According to ML-r²SCAN, MnSi [Cmcm] has a minimum plasma frequency of 2.88 eV.
According to ML-r2SCAN+U shifted to the HSE06 gap, trigonal CrTiVO₆ [P3̄c1, No. 165] has a Vd of 7.1.